melt-quenched amorphous Bi0.74Te0.26O1.63; ML-r2SCAN+rVV10 (remark: a learned potential made the glass); ΔE_form: -1.26 eV/atom